Approximate values: calculated results with some random noise added.

Evaluating the binding energy E_b for neutral defects (positive means attraction) for Ga on Zr's site next to Ga on Zr's site in monoclinic ZrO2 (P21/c) with approximate DFT-HSE06 gives about 2.03 eV.
Modelling Sb on Si's site next to interstitial Ni in diamond cubic Si (Fd-3m) with approximate DFT-HSE06, one finds that the binding energy E_b for neutral defects (positive means attraction) is about -0.19 eV.
For a La_Zr-La_Hf pair in ordered Hf0.5Zr0.5O2 (Pc, monoclinic, an ordered alloy), the binding energy E_b for neutral defects (positive means attraction) expected from approximate DFT-HSE06 is 1.01 eV.
Estimated binding energy E_b for neutral defects (positive means attraction) for an Al_Ge-Al_Ge pair in alpha-quartz germanium(IV) oxide (remark: the host may rearrange around Al_Ge–Al_Ge(0)) (approximate DFT-HSE06): about 1.0 eV.
If approximate DFT-HSE06 is used for Al on Zr's site next to Y on Zr's site in monoclinic ZrO2 (P21/c) (remark: the host may rearrange around Al_Zr–Y_Zr(0)), the resulting binding energy E_b for neutral defects (positive means attraction) is 1.98 eV.
Going by approximate DFT-HSE06, the binding energy E_b for neutral defects (positive means attraction) for a Ta_Mo-P_S pair in 2H-moly disulfide (P63/mmc, hexagonal) should be about 0.02 eV.
The binding energy E_b for neutral defects (positive means attraction) obtained with approximate DFT-HSE06 for a N_O-F_O pair in zircon-type ZrSiO4 is 4.5 eV.
Modelling Ca on Ga's site next to Sc on Ga's site in wurtzite GaN (P63mc) with approximate DFT-HSE06, one finds that the binding energy E_b for neutral defects (positive means attraction) is about -0.2 eV.
In this work, the binding energy E_b for neutral defects (positive means attraction) for a Na_i-Ga_Si pair in α-quartz silicon(IV) oxide (P3221, trigonal) at the approximate DFT-HSE06 level is about 7.07 eV.
For the binding energy E_b for neutral defects (positive means attraction) of a N_O-C_N pair in sinoite (disilicon dinitride oxide), approximate DFT-HSE06 yields about 0.11 eV.
In this work, the binding energy E_b for neutral defects (positive means attraction) for Si on B's site next to a vacancy of B in BN (F-43m) at the approximate DFT-HSE06 level is about 4.92 eV.
[approximate DFT-HSE06] The binding energy E_b for neutral defects (positive means attraction) for a Hf_Al-Hf_Al pair in wurtzite aluminium nitride (P63mc, hexagonal) is about 0.79 eV.
What does approximate DFT-HSE06 give for the binding energy E_b for neutral defects (positive means attraction) of Ge on C's site next to P on C's site in C (Fd-3m)? about -1.12 eV.
Approximate DFT-HSE06 puts the binding energy E_b for neutral defects (positive means attraction) for a V_C-N_C pair in diamond (carbon) at about 4.59 eV.
